Estimates, from a fitted model

For each compound: ML-estimated Debye temperature [K]; ML-estimated hardness [GPa]
Ta5SiB2 440, 23.3
Ge2Co2Sn (I4/mmm) 350, 6.0
ZrBTi 480, 10.9
CoSn4Pd 250, 3.96
Ta9As6S17 310, 6.0
LiSi6 580, 8.1
Re3Ge6.8Ga0.2 430, 7.9
ErSn2Ge2 240, 1.87
V0.95Ni0.05S1.043 440, 5.2
N3Si 740, 13.2
Ni0.0455Pt0.8645Se2 220, 1.60
SbZn2P2 310, 4.28
LaSbIr3 230, 5.7
Ba0.95Li0.05GaGe 260, 3.13
GdOs3P 300, 8.8
Rh15Ir2O1.5S13.5 310, 6.3